Predictions of a model fitted to DFT for real and hypothetical materials:

Se vacancy in CdZnSe2 in Cm (in the growth that favours it most) was studied in ML-r2SCAN+rVV10 with HSE06 band edges (remark: further charges may be stable), where its formation energy (EF = Eg/2) equals 1.46 eV.
Within ML-r2SCAN with HSE06 band edges, Cl_{O} in monoclinic YBS3O12 in C2/c, No. 15 (in the growth that favours it most) (remark: further charges may be stable) is found to have a formation energy (EF = Eg/2) of 2.27 eV.